Estimated by a model fitted to DFT

With estimated HSE06, we obtain for the niobium-lithium pair (Nb_{Hf}–Li_{i}) in m-HfO2 a binding energy (positive if they attract) (between neutral defects) of 1.45 eV.